Calculated results with some random noise added

2H-tungsten(IV) selenide (space group P63/mmc, #194), W vacancy paired with a Cl dopant on a Se site by approximate HSE -> binding energy (positive if they attract) (Cl_Se(0) + v_W(-2) → Cl_Se–v_W(-2)) 2.29 eV
α-quartz silicon(IV) oxide (space group P3221, #154), Zr dopant on a Si site paired with a C dopant on an O site by approximate HSE (remark: C_O–Zr_Si(+2) may not be converged; the host may rearrange around C_O–Zr_Si(+1)) -> transition level above valence band (+2/+1) 2.74 eV
columbium (Nb), diffusion of the Mg_Nb-V_Nb complex by approximate r²SCAN -> migration barrier (in all three dimensions) 0.89 eV
monoclinic hafnium(IV) oxide, Ba dopant on a Hf site paired with a Ba dopant on a Hf site by approximate HSE (remark: a lower state of Ba_Hf–Ba_Hf(+1) may be missing; the host may rearrange around Ba_Hf(+1); a lower state of Ba_Hf(+1) may be missing; the host may rearrange around Ba_Hf(0)) -> binding energy (positive if they attract) (Ba_Hf(0) + Ba_Hf(+1) → Ba_Hf–Ba_Hf(+1)) 0.97 eV